ML estimates

Calculations on a Nb antisite on the Zn site in NbZn₂LaN₄ (space group Pmn2₁) with ML-DFT-HSE06 (remark: further charges may be stable) yield a transition level above valence band (0/-1) of 2.9 eV.
Calculations on O-site N in tetragonal double perovskite GaSr₂SbO₆ with ML-r2SCAN with HSE06 band edges (remark: further charges may be stable) yield a transition level above valence band (0/-1) of 2.2 eV.
Calculations on O-site N in Ti₃Bi₆TeO₁₈ (space group P1) with ML-DFT-HSE06 (remark: further charges may be stable) yield a transition level above valence band (0/-1) of 1.5 eV.
Calculations on S-site Ge in DyCsS₄ (space group P4/nbm) with ML-r2SCAN+rVV10 with HSE06 band edges (remark: further charges may be stable; 4f levels left out) yield a transition level above valence band (0/-1) of 1.1 eV.
With ML-DFT-HSE06, we obtain for Mg on Ga's site in La2GaN3 (space group C2/c) (remark: further charges may be stable) a transition level above valence band (0/-1) of 0.2 eV.
With ML-r2SCAN+rVV10 with HSE06 band edges, we obtain for Sn-site Hf in SnF₄ (stannic fluoride) (space group I4/mmm) (remark: further charges may be stable) a transition level above valence band (0/-1) of 6.1 eV.
With ML-DD-RSH-CAM, we obtain for Pr-site Mg in BiPrSe₃ (space group P2₁/m) (remark: further charges may be stable; 4f levels left out) a transition level above valence band (0/-1) of 0.0 eV.
Calculations on S on Al's site in AlPS4 (space group P-42c) with ML-r2SCAN+rVV10 with HSE06 band edges (remark: further charges may be stable) yield a transition level above valence band (0/-1) of 1.3 eV.
Calculations on Te on Se's site in YAgSe2 (space group P-421m) with ML-DFT-HSE06 (remark: further charges may be stable) yield a transition level above valence band (0/-1) of 2.2 eV.
With ML-r2SCAN with HSE06 band edges, we obtain for C on N's site in CdGeN2 (space group I-42d) (remark: further charges may be stable) a transition level above valence band (0/-1) of 1.5 eV.
Calculations on O-site Se in BaGeP₂O₈ (space group C2/m) with ML-r2SCAN with HSE06 band edges (remark: further charges may be stable) yield a transition level above valence band (0/-1) of 5.4 eV.
Calculations on As-site C in LaSrAsSe (space group R3m) with ML-DD-RSH-CAM (remark: further charges may be stable) yield a transition level above valence band (0/-1) of 0.8 eV.
With ML-DFT-HSE06, we obtain for Ga-site Mg in ordered GaAs₀.₅P₀.₅ (space group P-4m2) (remark: further charges may be stable) a transition level above valence band (0/-1) of 0.0 eV.
With ML-DFT-HSE06, we obtain for Hg-site Li in HgCu₂SiTe₂S₂ (space group C2) (remark: further charges may be stable) a transition level above valence band (0/-1) of 0.0 eV.
Calculations on In-site N in InCdPSe (space group R3m) with ML-DFT-HSE06 (remark: further charges may be stable) yield a transition level above valence band (0/-1) of 1.5 eV.
With ML-DFT-HSE06, we obtain for Mg-site In in ordered CaMgGe₀.₅Si₀.₅ (space group P4mm) (remark: further charges may be stable) a transition level above valence band (0/-1) of 0.4 eV.